Estimates, from a fitted model

For each compound: ML-estimated mean atomic volume [Å³]; ML-estimated thermal conductivity κ [W/mK]; ML-estimated Debye temperature [K]; ML-estimated heat of formation [eV/atom]; ML-estimated point of fusion [kelvins]
Cr₄Y₄Ca₂O₁₇: 13.19 2.89 466 -3.0 1858
NiFeLuBaO₅: 12.64 3.13 361 -2.5 1877
CeV₀.₉P₀.₁O₄ (I4₁/amd, No. 141): 14.56 3.51 406 -3.2 2019
CoMnAs₂: 14.69 3.87 344 -0.32 1180
ZrTi₂N₂: 12.35 26.3 594 -1.6 2546
AgSbI₄O₁₂: 15.50 1.10 223 -0.48 727
HoZn3N4O12: 12.20 1.29 309 -1.1 801
KSiBi3Se4S3: 26.8 0.491 174 -0.57 960
Zr₃NiSi₄: 16.26 16.3 506 -0.9 2023
GaSm₄SbO₉: 14.68 1.33 371 -3.1 1854
BaLa₂Cu₂O₆: 13.93 2.71 385 -2.6 1799
AgHfLiSe₃: 21.8 0.71 195 -1.1 1214
Cu₃Mn₄ErO₁₂: 9.54 4.09 550 -1.9 1615
Tb9Ru5O5: 18.24 6.5 267 -1.8 1797
Cs3Sm2VCdS8: 28.8 0.60 196 -1.6 1333
MgN2O6: 12.01 3.21 355 -1.0 647